Values estimated by a neural network for real and hypothetical materials (not calculations).

We ran ML-r2SCAN+rVV10 with HSE06 band edges on monoclinic Ba2Bi2O5(10-1) with a trigonal MgBr2(0001) overlayer and found that its valence-band edge of MgBr2 above that of Ba2Bi2O5 is -3.35 eV.